formula & symmetry & method & remark & result \\
\hline
CaNi4Se4 & P42/n & ML-r2SCAN & - & plasma frequency 1.98 eV \\
interface of SiGe (25% Ge) with Si on a (001) Si₀.₄₃₇₅Ge₀.₅₆₂₅ substrate & - & ML-HSE06 + SOC & this method failed a lab check & electron barrier from the first layer into the second -0.21 eV \\
Os(0001) on LaGaO3(010) (orthorhombic perovskite structure) & - & ML-r2SCAN+rVV10 with HSE06 band edges & - & electron barrier 2.74 eV \\
amorphous boron-carbon (50 at.% B and 50 at.% C, 2.838 g/cc) & - & ML-r2SCAN+rVV10 & a learned potential made the glass & formation energy 0.42 eV/atom \\
amorphous W75Ba25 oxide & - & ML-r2SCAN+rVV10 & a learned potential made the glass & density 5.75 g/cm³ \\
trigonal Mn3 Sb4 Sn1 Zr6 & P3m1 & ML-r2SCAN & - & shear modulus 54 GPa \\
tetragonal B1 Pd2 (2 1 1) surface & I4/mcm & ML-r2SCAN & - & adsorption energy of H2O by r2SCAN -0.64 eV \\
Na2TmWO4(AsO4) & Cc & ML-r2SCAN & - & hole mass 14.7 m_e \\